Machine-learning estimates, not calculations

The 1NN complex of one C atom in place of a host Al atom with a single C interstitial in sapphire (Al2O3) was studied in surrogate HSE06, where its reaction energy gain for C_Al(-1) + C_i(-2) → C_Al–C_i(-3) equals 4.52 eV.

Within ML-HSE06, an extra, interstitial Cu atom paired with an extra, interstitial Na atom in α-quartz SiO2 is found to have a pair binding energy (Cu_i(-1) + Na_i(+1) → Cu_i–Na_i(0)) of 1.8 eV.

Within estimated HSE06, a nearest-neighbor pair of a Fe_i interstitial and a N_O substitution in monoclinic HfO2 is found to have a binding energy (positive if they attract) (N_O(+4) + Fe_i(+3) → N_O–Fe_i(+7)) of -1.89 eV.

A complex of substitutional B on the Zn sublattice and a vacancy on the Ga site in InGaZnO4 (P2/m) (an ordered alloy) was studied in ML-predicted HSE06, where its association energy for B_Zn(+1) + v_Ga(0) → B_Zn–v_Ga(+1) equals 0.61 eV.

Within ML-HSE06, In at a C site beside Ge at a Si site in 4H-SiC is found to have a binding energy at E_F = mid-gap of -0.02 eV.

The Ba-on-Si substitution and substitutional Si on the Hf site on neighbouring sites in hafnon (HfSiO4) was studied in ML-HSE06, where its binding energy (positive if they attract) (Ba_Si(+2) + Si_Hf(0) → Ba_Si–Si_Hf(+2)) equals 2.28 eV.

The 1NN complex of a single Mo interstitial with As occupying one S site in 2H-MoS2 (P63/mmc) was studied in ML-HSE06, where its binding energy associated with As_S(-1) + Mo_i(+2) → As_S–Mo_i(+1) equals 1.23 eV.

O on C's site next to interstitial Co in diamond was studied in estimated HSE06, where its binding energy for all-neutral constituents equals 3.8 eV.

The nearest-neighbour pair of a single Si atom replacing Ge and the Cu interstitial in quartz-type GeO2 was studied in ML-HSE06, where its stabilization energy of the pair in Si_Ge(0) + Cu_i(-1) → Si_Ge–Cu_i(-1) equals 0.36 eV.

Within ML-predicted HSE06, Te on P's site next to a vacancy of P in zinc-blende InP is found to have a fixed-charge binding energy for Te_P(+1) + v_P(+1) → Te_P–v_P(+2) of 0.11 eV.

The Se_N-Sr_Ga pair in wurtzite GaN was studied in estimated HSE06, where its binding energy (positive if they attract) (Se_N(+1) + Sr_Ga(0) → Se_N–Sr_Ga(+1)) equals 0.18 eV.

The C_Al-Mn_i pair in wurtzite AlN was studied in ML-predicted HSE06, where its reaction energy gain for C_Al(-3) + Mn_i(0) → C_Al–Mn_i(-3) equals 3.23 eV.